Estimates for ideal, clean interfaces

crystal  functional  work of separation W_sep [J m-2]
Ru2Si (010) grown on FePt (100)  ML-estimated r²SCAN+rVV10  4.46
hexagonal CdSe (10-10) grown on Te2SO7 (010)  ML-estimated r²SCAN+rVV10  0.16
CuTe (001) grown on Mo2N (101)  ML-estimated r²SCAN+rVV10  2.08
InF3 (01-12) grown on TlAgTe (101)  ML-estimated r²SCAN+rVV10  0.66